* NdGeCu(130) surface (Cmcm): ML-r2SCAN+rVV10 surface energy 1.26 J/m2
* LiAgGa2Te4(10-11) surface (P3221): ML-r2SCAN+rVV10 surface energy 0.42 J/m2
* face-centered cubic Rh(210) surface: ML-r2SCAN surface energy 2.62 J/m2
* Ba2SnGeO6(211) surface (I4/m): ML-r2SCAN surface energy 1.03 J/m2
* face-centered cubic Au(331) surface: ML-r2SCAN surface energy 1.00 J/m2
* Al2Se3(0001) surface (R3m): ML-r2SCAN+rVV10 surface energy 0.16 J/m2
* SrAu4P3(103) surface (P4/nmm): ML-r2SCAN surface energy 0.50 J/m2
* Mo5Si2N4Te6Ga2 (P3), (0001) surface: ML-r2SCAN surface energy 0.03 J/m2